Machine-learning estimates, not calculations

Calculations on LaRh2 (111)/V5Si3 (101) with estimated r²SCAN+rVV10 yield a work of separation W_sep of 3.51 J m⁻². With estimated r²SCAN+rVV10, we obtain for R-3m CuInO2(01-12) on Pn-3m Cu2O(110) a work of separation W_sep of 1.43 J m⁻². Calculations on Fm-3m Pd(111) on I4/mcm Co2B(211) with estimated r²SCAN+rVV10 yield a work of separation W_sep of 4.47 J m⁻². Calculations on I4/mmm OsAl2(001) on Imm2 SrSi6N8(100) with estimated r²SCAN+rVV10 yield a work of separation W_sep of 2.45 J m⁻². Calculations on YSi (010)/LaMg (110) with estimated r²SCAN+rVV10 yield a work of separation W_sep of 1.47 J m⁻². With estimated r²SCAN+rVV10, we obtain for Pm-3m YB6(110) on Fm-3m Rb2SnCl6(110) (remark: this method failed a lab check: work of separation) a work of separation W_sep of 1.3 J m⁻². Calculations on CuPd (110) deposited on BaO-terminated BaZrO3 (001) with estimated r²SCAN+rVV10 (remark: this method failed a lab check: a work of adhesion's change between two substrates) yield a work of separation W_sep of 1.04 J m⁻². With estimated r²SCAN+rVV10, we obtain for Cmc21 Mg2PN3(100) on I-42d CdSnAs2(110) a work of separation W_sep of 0.58 J m⁻². With estimated r²SCAN+rVV10, we obtain for InSb (111)A/CdTe (111)A a work of separation W_sep of 0.66 J m⁻². With estimated r²SCAN+rVV10, we obtain for PdHg (110)/RbAu (110) (remark: this method failed a lab check: work of separation) a work of separation W_sep of 1.02 J m⁻². With estimated r²SCAN+rVV10, we obtain for P63/mmc Sr(10-10) on P42/mnm GeO2(100) (remark: this method failed a lab check: work of separation) a work of separation W_sep of 2.41 J m⁻².